BeTe(110) on a Pt(100) substrate by ML-r2SCAN+rVV10 (remark: this method failed a lab check) -> work of separation 2.63 J/m²
amorphous As oxynitride with 20% N by an ML model of a learned potential -> density 3.91 g/cm³